Estimated by a model fitted to DFT

ML-r2SCAN+rVV10 predicts that PdCoO2 (0001) (R-3m) deposited on Sn (100) (I41/amd) has a work of interfacial separation of 3.79 J/m^2.
ML-r2SCAN+rVV10 gives LaCu2 (10-10) (P6/mmm) deposited on Mg (10-10) (P63/mmc) a work of interfacial separation of 2.15 J/m^2.
ML-r2SCAN+rVV10 gives Pm-3m Fe4N(100) on F-43m BN(110) (remark: this method failed a lab check: work of separation) a work of interfacial separation of 3.12 J/m^2.
ML-r2SCAN+rVV10 gives GeTe (110) (Fm-3m) deposited on HfO2 (110) (Fm-3m) a work of interfacial separation of 0.79 J/m^2.